Machine-learning estimates, not calculations

Formula; Theory; Remark; Ideal work of separation [J/m^2]
P6₃/mmc Mg(0001) on an Imm2 Cu₂SnTe₃(121) substrate; ML-r²SCAN+rVV10; -; 1.1
P6₃mc MgTe(112̄0) on a Fm3̄m Cs₂TeBr₆(100) substrate; ML-r²SCAN+rVV10; -; 0.2
Fm3̄m HfB₁₂(110) on a P6̄2m TaN(101̄0) substrate; ML-r²SCAN+rVV10; -; 4.3
Fm3̄m MnSe(100) on a P4̄m2 InGaSb₂(100) [zincblende (110)] substrate; ML-r²SCAN+rVV10; -; 0.5
P4/nmm InBi(001) on P-6m2 InSe(0001); ML-r²SCAN+rVV10; this method failed a lab check: work of separation; 0.2
P6₃/mmc NiSb(101̄0) on an I4/mcm TiSb₂(110) substrate; ML-r²SCAN+rVV10; -; 1.6
Pm3̄m PbTiO₃(100) on an I4̄2m Cu₂CdGeTe₄(001) substrate; ML-r²SCAN+rVV10; -; 0.7
F4̄3m AgI(110) on a P31c Si₃N₄(101̄0) substrate; ML-r²SCAN+rVV10; -; 0.5
Pd(001) on Ta2C(0001) (anti-CdI2 structure); ML-r²SCAN+rVV10; this method has passed no lab check, and failed one on pairs that react; 5.9
P63/mmc Zr(10-10) on P213 FeSi(100); ML-r²SCAN+rVV10; this method failed a lab check: work of separation; 4.5
P6₃/mmc Ti₃AlC₂(0001) on an I4₁/amd WB(001) substrate; ML-r²SCAN+rVV10; -; 5.3
Cmcm Zr₃AlN(021) on a P6/mmm AlB₂(101̄2) substrate; ML-r²SCAN+rVV10; -; 4.3
R3̄m RbYS₂(101̄4) on a R3̄m KPrS₂(101̄4) substrate; ML-r²SCAN+rVV10; -; 1
R3̄m YOF(0001) on a Fm3̄m Li₃Sb(100) substrate; ML-r²SCAN+rVV10; -; 0.5
P4/mcc NbTe4(111) on Fm-3m YB12(111); ML-r²SCAN+rVV10; -; 1.6
P63/mmc Ru2B3(10-12) on P21/c Bi2O3(010); ML-r²SCAN+rVV10; this method failed a lab check: work of separation; 1.5
P63/mmc La(0001) on P-3m1 ZrS2(0001); ML-r²SCAN+rVV10; this method failed a lab check: work of separation; 2.3
Fd3̄m C(111) on a R3̄c TeO₃(101̄1) substrate; ML-r²SCAN+rVV10; -; 4.2
I4₁/amd Sn(110) on a P2₁/m HfS₃(001) substrate; ML-r²SCAN+rVV10; this method failed a lab check: work of separation; 0.4
Fm3̄m HgPo(100) on an I4/mmm PbF₄(001) substrate; ML-r²SCAN+rVV10; this method failed a lab check: work of separation; 0.7
F4̄3m ScNiBi(100) on an I4/mmm Cs₂HgO₂(001) substrate; ML-r²SCAN+rVV10; -; 0.8
Fm-3m InTe(110) on Pnma Ir2Si(001); ML-r²SCAN+rVV10; -; 2
R3̄m SrCN₂(011̄2) on a R3̄m CuCrO₂(011̄2) substrate; ML-r²SCAN+rVV10; -; 1
P6̄m2 WN(101̄0) on a P4̄m2 HgCdTe₂(001) [zincblende (100)] substrate; ML-r²SCAN+rVV10; this method failed a lab check: work of separation; 0.4
I4/m Nb₄N₅(001) on a Fm3̄m ErSb(100) substrate; ML-r²SCAN+rVV10; -; 1.4
Fm-3m TiN(100) on Fm-3m YB12(110); ML-r²SCAN+rVV10; -; 2
Fm3̄m TiN(100) on a Pnma PtGe(001) substrate; ML-r²SCAN+rVV10; -; 1.4
F4̄3m Li₂AgSb(110) on an I4̄2d CuGaS₂(101) substrate; ML-r²SCAN+rVV10; -; 0.9
R3̄m AgInO₂(011̄2) on a P2/c ScNbO₄(010) substrate; ML-r²SCAN+rVV10; -; 0.9
Fd-3m Ag2MoO4(110) on P21/c LaTaO4(100); ML-r²SCAN+rVV10; -; 1
Fm3̄m K₂Se(111) on a P4/nmm ThOS(001) substrate; ML-r²SCAN+rVV10; -; 0.2
Pm3̄m PdCu₃(100) on a R3̄m Sb₂Te₃(0001) substrate; ML-r²SCAN+rVV10; this method failed a lab check: work of separation; 1.4